Estimates, from a fitted model

For each compound: ML-estimated thermal conductivity k [W/(m K)]; ML-estimated elastic modulus [GPa]; ML-estimated Debye temperature θ_D [K]
La2CN2O2 4.31 75 289
Eu2Ge2O7 4.37 139 386
La4Cr3SbS2O10 2.06 154 392
CaCrP (P-62m) 5.6 106 378
CoEr6Te2 1.68 82 194
ScGeTe3 1.54 43.2 188
SrLaSeO 13.4 87 251
KTlTe (Pnma) 0.61 21.9 125
ZnHfTeO6 4.70 193 437
NaCaSb 2.18 53 267
CoNb2P5 9.1 265 554
K8SiS6 1.02 24.1 234
CsPdPt2F11 1.44 32.7 192
Li3SnP7 2.93 69 395
K2Pd12As7 10.9 93 228
SrFBaSbSe3 0.68 48.3 201
ordered Cs0.5Rb0.5Cl 0.92 21.6 165
CeOSb0.85As0.15Se2 0.68 66 215
Tl4SiTe4 0.340 18.9 103
B3DyNi4O10 4.05 187 577
Tm2Ge3P6S15 1.47 37.4 241
CeOAsSe2 0.87 66 228
YCoSb 2.45 136 306
AlInO4Sr 2.89 144 439
KCeMnSe3 1.19 37.8 186
ScAuB2O6 (R-3) 10.7 181 494
Mg0.85Zn0.15TiN2Yb0.02O0.03 5.9 253 666
AgBi5S8 0.96 46.2 181
Hf3Ni3P4 6.2 236 399
AlKSe2 1.59 26.3 191
K5RuBr3Cl6 0.75 17.4 165
lithium chlorate 1.71 38.6 352